Q: What does ML-DFT (r2SCAN) give for F$_{4}$Ge$_{3}$Li$_{6}$N$_{4}$Ni$_{3}$O$_{4}$ (I$\bar{4}$, tetragonal) (temperature: 300)?
A: The mean lattice thermal conductivity with one isotope of each element at 300 K by the Boltzmann equation in r2SCAN is 11.6 W/(m K).

Task: estimate the ML-r2SCAN+rVV10 result for BaP (P$\bar{6}$2m, hexagonal) (300 K).
Answer: isotopically pure lattice thermal conductivity 2.97 W/(m K)

Q: What does ML-DFT (r2SCAN) give for Ca2SbRuO6 (Pc) (at 300 K)?
A: The isotopically pure lattice thermal conductivity is 5.3 W/(m K).

Q: What does ML-r2SCAN+rVV10 give for Be$_{3}$Mn$_{3}$Se$_{8}$TiZn (P1, triclinic)?
A: The mean lattice thermal conductivity with one isotope of each element at 300 K by the Boltzmann equation in r2SCAN is 6.8 W/(m K).

Task: estimate the ML-DFT (r2SCAN) result for Co$_{2}$Ga$_{3}$LaO$_{12}$Sc$_{2}$ (P6$_{3}$cm, hexagonal) (temperature: 300).
Answer: mean lattice thermal conductivity with one isotope of each element at 300 K by the Boltzmann equation in r2SCAN 10.7 W/(m K)

Task: estimate the ML-r2SCAN+rVV10 result for AgRbS$_{3}$Zr (Cmcm, orthorhombic).
Answer: mean lattice thermal conductivity with one isotope of each element at 300 K by the Boltzmann equation in r2SCAN 1.75 W/(m K)

Task: estimate the ML-r2SCAN+rVV10 result for LiBiSnTe3 (Imm2) (at 300 K).
Answer: isotopically pure lattice thermal conductivity 1.00 W/(m K)

Q: What does ML-r2SCAN+rVV10 give for Ba4CdAg4As2P8 (P-1) (temperature: 300)?
A: The mean lattice thermal conductivity with one isotope of each element at 300 K by the Boltzmann equation in r2SCAN is 0.85 W/(m K).

Task: estimate the ML-DFT (r2SCAN) result for Cd3Sr17O20 (P-4).
Answer: mean lattice thermal conductivity with one isotope of each element at 300 K by the Boltzmann equation in r2SCAN 4.1 W/(m K)

Q: What does ML-r2SCAN+rVV10 give for Ba$_{6}$Bi$_{3}$P (P2$_{1}$/c, monoclinic) (300 K)?
A: The isotopically pure lattice thermal conductivity is 0.41 W/(m K).

Task: estimate the ML-DFT (r2SCAN) result for H$_{18}$Mg$_{3}$W$_{2}$ (P$\bar{3}$, trigonal) (300 K).
Answer: isotopically pure lattice thermal conductivity 3.15 W/(m K)

Q: What does ML-DFT (r2SCAN) give for Ga$_{2}$O$_{8}$SbV (Cmmm, orthorhombic) (300 K)?
A: The isotopically pure lattice thermal conductivity is 9.9 W/(m K).